To the reader: each result here is what a machine-learned model estimates the named functional would give, not a calculation or measurement. Some random noise has been added.

Applied to the In(101)/zircon-type HfSiO4(101) interface with a sheet density of 8.0e14 C atoms per cm² (remark: this method failed a lab check: a work of adhesion's change between two substrates), estimated r2SCAN+rVV10 gives the relaxed separation energy per unit area as about 0.8 J/m2.
Here the relaxed work of separation (impurity left on the energetically preferred surface) for rock salt-type ZrN(001) coated with CuZn(110), with 9.5 atoms of C per square nanometre at the boundary (remark: not checked against measurements) is given by estimated r2SCAN as 1.0 J/m2.
This section concerns Pt(111) on WO3(001) (monoclinic tungsten trioxide structure) with 6.5 N atoms per square nanometre where the two meet (remark: not checked against measurements), whose separation energy per unit area (after relaxation, impurity kept on the side that minimizes the energy) in estimated r2SCAN is 0.0 J/m².
Result for a film of TiAl(101) on Ta2C(01-12) (anti-CdI2 structure) with S at a dose of 8.8e14 cm^-2 at the interface (remark: this method has passed no lab check, and failed one on pairs that react), estimated r2SCAN+rVV10 level, work of adhesion (energy per area to part the interface into relaxed surfaces, leaving the impurity where the energy is lower): 2.4 J/m².
Using estimated r2SCAN, we find that the interfacial work of separation for RuAl(110) on CaF2(110) (fluorite structure) with N at a coverage of 0.83 ML trapped beneath the film (remark: not checked against measurements) is 0.3 J/m².
The estimated r2SCAN+rVV10 data give the work of separation for TiN(001) on corundum-type Al2O3(0001) with C impurities at 9.2e14 cm⁻² trapped beneath the film (remark: this method failed a lab check: a work of adhesion's change between two substrates) as about 1.1 J/m².
